Output of a DFT surrogate for possibly hypothetical materials (not first-principles results).

[ML-r²SCAN+rVV10] Cs2Cu2NbTe4 (cesium copper niobium telluride) (C222): B/G = 1.71
[ML-r²SCAN+rVV10] Ca4Mg2H13Br6N3 (P63): B/G = 2.03
[ML-r2SCAN] Ca-Zn-Al compound Ca2Zn5Al (Cmcm): B/G = 2.01
[ML-r²SCAN+rVV10] GaBiP (gallium bismuth phosphide) (P3m1): B/G = 2.08
[ML-r2SCAN] V-W-Cr compound V3WCr3 (P2_1/m): B/G = 1.92
[ML-r2SCAN] MnGaCo3Cu (Pmmn): B/G = 2.12
[ML-r2SCAN] Cr-Ti compound CrTi4 (I4/m): B/G = 2.68
[ML-r2SCAN] La-Ag-Al compound LaAg2Al2 (C2/m): B/G = 2.51
[ML-r2SCAN] Mg-Ru-Al compound Mg5Ru4Al (P4/mmm): B/G = 1.96
[ML-r²SCAN+rVV10] EuMg2As2 (europium magnesium arsenide) (P-3m1): B/G = 1.31
[ML-r2SCAN] Ba-Cu-Ru-Sn compound Ba2CuRuSn4 (Amm2): B/G = 2.06
[ML-r2SCAN] Zn3Fe23MoPt (I-4m2): B/G = 2.67
[ML-r2SCAN] W3CrB2 (tungsten chromium boride) (Fmm2): B/G = 1.69
[ML-r2SCAN] Fe2NiC (iron nickel carbide) (Pnma): B/G = 2.58
[ML-r2SCAN] CeThZnInPdPt (P4mm): B/G = 3.14
[ML-r²SCAN+U] Bi2NiPtO6 (bismuth nickel platinum oxide) (R3): B/G = 2.62
[ML-r2SCAN] LaSc4S4 (lanthanum scandium sulfide) (P2): B/G = 1.86
[ML-r2SCAN] ZnTi2La2B4C5 (P3m1): B/G = 1.55
[ML-r2SCAN] Zr-Rh-Fe compound Zr2RhFe2 (Immm): B/G = 3.62
[ML-r2SCAN] Pt-Rh-Al compound PtRh5Al4 (I4/mmm): B/G = 2.25
[ML-r2SCAN] Sr3Co2Zn (I-4c2): B/G = 1.96
[ML-r2SCAN] NVGa (Pnma): B/G = 1.60
[ML-r²SCAN+rVV10] Ba3La3Sb2As8P2Ir6 (Pc): B/G = 2.01
[ML-r2SCAN] Zr2V3Co (R-3m): B/G = 2.74